Machine-learning estimates, not calculations

surrogate DFT-HSE06 gives a pair made of hafnium-site titanium and a sodium interstitial (Ti(Hf)–Na(i)) in polar orthorhombic hafnium oxide (Pca2_1, no. 29) (remark: shallow levels aren't counted) a transition level above valence band (+1/0) of 3.44 eV. ML-estimated DFT-HSE06 predicts that a pair made of silicon-site magnesium and silicon-site nitrogen (Mg(Si)–N(Si)) in 4H-silicon carbide (P6_3mc, no. 186) (remark: shallow levels aren't counted) has a transition level above valence band (+1/0) of 0.37 eV.